All values below are estimates from a machine-learned model of what the named method would give, not calculations or measurements. Some random noise has been added.

[estimated HSE06] The binding energy (positive if they attract) (between neutral defects) for Ag in an interstitial position complexed with an As-for-O substitution in α-quartz GeO2 (P3121) is 3.04 eV.
Estimated segregation energy (dopant energy at the best interface site minus that inside the semiconductor) for substitutional Al on the Si site at the ErAs/Si(100) interface (remark: an idealized interface) (estimated r2SCAN): about -1.7 eV.
The estimated r2SCAN number for the best-site segregation energy (interface minus semiconductor interior) of a single Cu interstitial at the interface between Rh and Ge(100) (remark: an idealized interface) is -1.7 eV.
In the case of the S_i-Ni_i associate in monoclinic ZrO2 (#14), the binding energy (positive if they attract) (between neutral defects) from estimated HSE06 is 2.70 eV.
For a system consisting of the Ta_i defect bound to a single B4V defect in diamond cubic Si (remark: all defects neutral), the estimated HSE06 binding energy of the added interstitial is 4.06 eV.
